Values estimated by a neural network for possibly hypothetical materials (not simulated directly).

When cubic Co16V6Ge7 (space group No. 225) is calculated with ML-DFT (r2SCAN), the electrical resistivity at 300 K is 151 μΩ-cm.

When orthorhombic AuTa2B (space group No. 63) is calculated with ML-PBEsol + spin-orbit coupling, the electrical resistivity at 300 K is 36.8 μΩ-cm.

We ran ML-DFT (r2SCAN) on trigonal Na5B6C2N4 (space group No. 147) and found that its electrical resistivity at 300 K is 14.0 μΩ-cm.

When tetragonal InY2Ge2 (space group No. 127) is calculated with ML-DFT (r2SCAN), the electrical resistivity at 300 K is 47 μΩ-cm.

We ran ML-DFT (r2SCAN) on tetragonal Au3CaSi (space group No. 129) and found that its electrical resistivity at 300 K is 36.8 μΩ-cm.

When tetragonal Os2ThSi2 (space group No. 139) is calculated with ML-DFT (PBEsol), the electrical resistivity at 300 K is 17.8 μΩ-cm.

When NiC (space group P-3m1) is calculated with ML-DFT (r2SCAN), the electrical resistivity at 300 K is 17.2 μΩ-cm.

We ran ML-DFT (PBEsol) on trigonal MgAl4Zn4Ge4Ru (space group No. 164) and found that its electrical resistivity at 300 K is 31.5 μΩ-cm.

When hexagonal Al3PtY3Si2 (space group No. 189) is calculated with ML-DFT (PBEsol), the electrical resistivity at 300 K is 46.4 μΩ-cm.

When orthorhombic Rh3HfSc2 (space group No. 65) is calculated with ML-DFT (r2SCAN), the electrical resistivity at 300 K is 14.6 μΩ-cm.

We ran ML-DFT (r2SCAN) on rhombohedral TaHfN2 (space group No. 166) and found that its electrical resistivity at 300 K is 21.2 μΩ-cm.

We ran ML-DFT (r2SCAN) on tetragonal Sn2Ag3Sc3Li6 (space group No. 123) and found that its electrical resistivity at 300 K is 32.5 μΩ-cm.